Estimates from a network trained on simulations for possibly hypothetical materials:

formula  symmetry  functional  reflectivity at 633 nm [%]
CaThSb₂  #123  ML-r²SCAN  37.7
La₄NbAl₃Zn₈Ag₄  #5  ML-r²SCAN  59.8
HgMgAgBi  F-43m  ML-r²SCAN  63.8
CaMg₄Cu₂  #136  ML-r²SCAN  80.8